{"formula": "Sr₈Ga₃N (strontium gallium nitride)", "sg": "No. 166", "case": "(011̄2) surface", "xc": "ML-r²SCAN", "surface energy [J/m²]": 0.49}
{"formula": "Li₂HgSnTe₂S₂(310) slab", "sg": "No. 5", "xc": "ML-r²SCAN+rVV10", "surface energy [J/m²]": 0.44}
{"formula": "Fe-Ta compound FeTa₂", "sg": "No. 194", "case": "(101̄2) surface", "xc": "ML-r²SCAN", "surface energy [J/m²]": 2.84}
{"formula": "WBe12", "sg": "I4/mmm", "case": "(112) surface", "xc": "ML-r²SCAN", "surface energy [J/m²]": 2.52}
{"formula": "Ca-Hf-Rh compound Ca₃HfRh₄", "sg": "No. 123", "case": "(104) surface", "xc": "ML-r²SCAN", "surface energy [J/m²]": 1.25}
{"formula": "Ag₅SbS₄(100) slab", "sg": "No. 36", "xc": "ML-r²SCAN+rVV10", "surface energy [J/m²]": 0.42}
{"formula": "Fe4RuIr5", "sg": "P4/mmm", "case": "(104) surface", "xc": "ML-r²SCAN", "surface energy [J/m²]": 2.43}
{"formula": "Co₆Ge₂C(111) slab", "sg": "No. 123", "xc": "ML-r²SCAN", "surface energy [J/m²]": 1.71}